Properties predicted by machine learning for known or invented materials (not first-principles results):

When the Cd0.5Mg0.5Te/Hg0.5Mg0.5S0.25Te0.75 heterojunction, pseudomorphic on CdTe(001) is calculated with ML-HSE06 + SOC (remark: this method failed a lab check), the hole barrier from the first layer into the second is -0.21 eV.

We ran ML-DFT-r2SCAN on Ga3Tc2Ag3 in P-4m2 and found that its estimated band gap is 0.00 eV.

We ran ML-r²SCAN on a learned potential's paths on migration of the O vacancy in HfO2 in P21/c (ion charge: -2, path: the easiest) and found that its migration barrier is 0.81 eV.

We ran ML-DFT-r2SCAN on Sr2LiSiB3S9 in P63/m and found that its electronic permittivity by r2SCAN is 4.50.